Estimated by a model fitted to DFT

{"formula": "rutile (TiO2)", "case": "pair made of In on the Ti site and Nb on the Ti site", "xc": "ML-estimated HSE06", "pair binding energy (> 0 is attractive) for (In_Ti–Nb_Ti)^{+1} from In_Ti^{0} + Nb_Ti^{+1} [eV]": 0.05}
{"formula": "β-Ga2O3", "sg": "C2/m", "case": "Li on Ga's site next to Si on O's site", "xc": "ML-estimated HSE06", "pair binding energy (> 0 is attractive) for (Li_Ga–Si_O)^{+2} from Li_Ga^{-2} + Si_O^{+4} [eV]": 4.82}
{"formula": "monoclinic ZrO2", "sg": "P21/c", "case": "N on O's site next to W on Zr's site", "xc": "ML-predicted HSE06", "pair binding energy (> 0 is attractive) for Fermi level at the host's own trapped hole's level [eV]": -1.51}
{"formula": "LaAlO3", "sg": "R-3c", "case": "Cl migration by the interstitial mechanism, rhombohedral, charge +3", "xc": "surrogate HSE06", "migration barrier [eV]": 1.84}
{"formula": "zircon-type ZrSiO4", "case": "pair made of Ag on the Zr site and interstitial Li", "xc": "ML-predicted HSE06", "remark": "shallow levels aren't counted", "transition level ε(-1/-2) measured from the VBM [eV]": 1.77}
{"formula": "zinc-blende ZnS", "case": "pair made of Cd on the Zn site and Fe on the Zn site", "xc": "surrogate HSE06", "remark": "shallow levels aren't counted", "transition level ε(+1/0) measured from the VBM [eV]": 0.59}
{"formula": "diamond cubic Si", "sg": "Fd-3m, #227", "case": "pair made of substitutional Sb and interstitial Li", "xc": "ML-predicted HSE06", "pair binding energy (> 0 is attractive) for (Sb_Si–Li_i)^{+2} from Sb_Si^{+1} + Li_i^{+1} [eV]": -0.4}
{"formula": "monoclinic HfO2", "sg": "P21/c", "case": "Sn on Hf's site next to interstitial N", "xc": "estimated HSE06", "pair binding energy (> 0 is attractive) for neutral defects [eV]": 0.17}